Values estimated by a neural network for materials that may not exist (not calculations)

Crystal & Functional & Remark & Young's modulus [GPa] \\
\hline
amorphous Si-Al-O (cation ratio Si:Al = 97:3) & ML-r²SCAN+rVV10 & a learned potential made the glass & 69 \\
amorphous B:H (26 at.% H, 1.960 g/cm3) & ML-r²SCAN+rVV10 & a learned potential made the glass & 212 \\
amorphous Mg$_{29.2}$Lu$_{18.7}$O$_{41.7}$N$_{10.4}$ & ML-r²SCAN+rVV10 & a learned potential made the glass & 121 \\
amorphous titanium gallium zinc oxide (Ti$_{0.55}$Ga$_{0.29}$Zn$_{0.16}$O$_{1.695}$) & ML-r²SCAN+rVV10 & a learned potential made the glass & 113 \\
amorphous indium gallium tin zinc oxide (In$_{0.32}$Ga$_{0.24}$Sn$_{0.22}$Zn$_{0.22}$O$_{1.5}$) & ML-r²SCAN+rVV10 & a learned potential made the glass & 112 \\
amorphous tungsten tantalum oxide (W$_{0.52}$Ta$_{0.48}$O$_{2.76}$) & ML-r²SCAN+rVV10 & a learned potential made the glass & 54 \\
amorphous Hf-B (47 at.% B, balance Hf, 2.952 g/cm3) & ML-r²SCAN+rVV10 & a learned potential made the glass & 261 \\
amorphous tantalum phosphorus titanium boron oxide (Ta$_{0.38}$P$_{0.21}$Ti$_{0.22}$B$_{0.19}$O$_{2.2}$) & ML-r²SCAN+rVV10 & a learned potential made the glass & 74 \\
amorphous Te-Se-As (18 at.% Se and 5 at.% As, balance Te) & ML-r²SCAN+rVV10 & a learned potential made the glass & 18.1 \\
amorphous phosphorus tantalum hafnium oxide (P$_{0.49}$Ta$_{0.29}$Hf$_{0.22}$O$_{2.39}$) & ML-r²SCAN+rVV10 & a learned potential made the glass & 71 \\
amorphous Co-P (26 at.% P, balance Co) & ML-r²SCAN & a learned potential made the glass; the modulus is about 15% above a fully relaxed glass's & 173 \\
amorphous Zn67Se33 oxide & ML-r²SCAN+rVV10 & a learned potential made the glass & 65 \\
amorphous Ir53Fe41Sr6 & ML-r²SCAN & a learned potential made the glass; the modulus is about 15% above a fully relaxed glass's & 132 \\
amorphous zinc indium yttrium oxide (Zn$_{0.5}$In$_{0.39}$Y$_{0.11}$O$_{1.25}$) & ML-r²SCAN+rVV10 & a learned potential made the glass & 101 \\
amorphous Co69C16Ga8Nb7 & ML-r²SCAN & a learned potential made the glass; the modulus is about 15% above a fully relaxed glass's & 161 \\
amorphous Si50Ba38Nb12 oxide & ML-r²SCAN+rVV10 & a learned potential made the glass & 52.8 \\
amorphous Fe-P-Hf-Co (19 at.% P, 11 at.% Hf and 9 at.% Co, balance Fe) & ML-r²SCAN & a learned potential made the glass; the modulus is about 15% above a fully relaxed glass's & 145 \\
amorphous yttrium silicon tantalum oxide (Y$_{0.51}$Si$_{0.28}$Ta$_{0.21}$O$_{1.85}$) & ML-r²SCAN+rVV10 & a learned potential made the glass & 98 \\
amorphous Co33Se59S8 & ML-r²SCAN+rVV10 & a learned potential made the glass & 36.7 \\
amorphous P-Co-Zr-B (41 at.% Co, 10 at.% Zr and 5 at.% B, balance P) & ML-r²SCAN & a learned potential made the glass; the modulus is about 15% above a fully relaxed glass's & 152 \\
amorphous Te-Ge-Sb-Se (15 at.% Ge, 11 at.% Sb and 8 at.% Se, balance Te) & ML-r²SCAN+rVV10 & a learned potential made the glass & 19.8 \\
amorphous In44Sn24Ge16Zn16 oxide & ML-r²SCAN+rVV10 & a learned potential made the glass & 105 \\
amorphous N60W40 oxide & ML-r²SCAN+rVV10 & a learned potential made the glass & 37.6 \\
amorphous Fe55Ni30Nb15 & ML-r²SCAN & a learned potential made the glass; the modulus is about 15% above a fully relaxed glass's & 140 \\